Learned estimates of DFT results for known or invented materials (not calculations).

Task: estimate the ML-r²SCAN+rVV10 with HSE06 band edges result for 1L WSi2N4 on a Ru(10-11) electrode (remark: this method failed a lab check).
Answer: Schottky barrier Φn 0.61 eV